Estimated by a model fitted to DFT

crystal  method  remark  ideal work of separation [J/m^2]
Ti2O(0001) covered by PrB6(111)  ML-r²SCAN+rVV10  -  3.91
P21/c MoO2(100) on R3m KBrO3(11-20)  ML-r²SCAN+rVV10  this method failed a lab check: work of separation  1.93
RuAl(111) covered by Hf3Si2(100)  ML-r²SCAN+rVV10  -  5.3
W2C(010) covered by Li(110)  ML-r²SCAN+rVV10  -  2.95